Properties predicted by machine learning for real and hypothetical materials (not calculations)

| compound | theory | remark | work of separation W_sep [J/m^2] |
|---|---|---|---|
| SiS2(100) on NiPS3(001) | ML-r2SCAN+rVV10 | this method failed a lab check | 0.2 |